Surrogate-model predictions

compound; symmetry; system; theory; result
C; Fd-3m; Be on C's site next to interstitial O; ML-HSE06 hybrid DFT; complex binding energy (> 0 is attractive) for Be_C′ + Oᵢ× → (Be_C-Oᵢ)′ 2.35 eV
monoclinic Ga₂O₃; -; Gaᵢ-Oᵢ pair; ML-HSE06 hybrid DFT; complex binding energy (> 0 is attractive) for Gaᵢ••• + Oᵢ× → (Gaᵢ-Oᵢ)••• 0.46 eV
3C-SiC; -; lithium in an interstitial position neighboring vanadium in an interstitial position; ML-estimated HSE06 hybrid DFT; complex binding energy (> 0 is attractive) for Liᵢ• + vanadiumᵢ× → (Liᵢ-vanadiumᵢ)• 0.57 eV
alpha-quartz GeO2; P3121; C on O's site next to Ti on Ge's site; ML-predicted HSE06 hybrid DFT; complex binding energy (> 0 is attractive) for C_O× + Ti_Ge× → (C_O-Ti_Ge)× -0.44 eV